Estimates for ideal, clean interfaces

[estimated r²SCAN+rVV10] palmierite-type Sr3V2O8(0001) on top of hexagonal BeO(0001)A: work of separation per unit area = 2.25 J m⁻²